Machine-learning estimates for real and hypothetical materials

When Ir(100)/ML PdSe2 is calculated with ML-r2SCAN+rVV10, the work of separation without relaxation is 3.36 J/m^2.

When ZrSiTe/ML MoTe2 is calculated with ML-r2SCAN+rVV10, the work of separation without relaxation is 0.29 J/m^2.

We ran ML-r2SCAN+rVV10 on monolayer SnO on Au(110) and found that its work of separation without relaxation is 1.25 J/m^2.

When 1T-TaS2/ML phosphorene is calculated with ML-r2SCAN+rVV10, the work of separation without relaxation is 0.31 J/m^2.

When Pd(100)/ML ZrSe3 is calculated with ML-r2SCAN+rVV10, the work of separation without relaxation is 2.00 J/m^2.

When monolayer SnSe on Au(111) is calculated with ML-r2SCAN+rVV10, the work of separation without relaxation is 0.89 J/m^2.

When Au(111)/ML WSSe (Se side down) is calculated with ML-r2SCAN+rVV10, the work of separation without relaxation is 0.60 J/m^2.

We ran ML-r2SCAN+rVV10 on NiAl(110)/ML Bi2Te3 and found that its work of separation without relaxation is 1.00 J/m^2.

When AuIn2(111)/ML PtS2 is calculated with ML-r2SCAN+rVV10, the work of separation without relaxation is 0.61 J/m^2.

We ran ML-r2SCAN+rVV10 on Sb(01-12)/ML PtTe2 and found that its work of separation without relaxation is 0.41 J/m^2.

When TiS2/ML HfSe2 is calculated with ML-r2SCAN+rVV10, the work of separation without relaxation is 0.24 J/m^2.

When monolayer PdSe2 on NiSi2(111) is calculated with ML-r2SCAN+rVV10, the work of separation without relaxation is 1.84 J/m^2.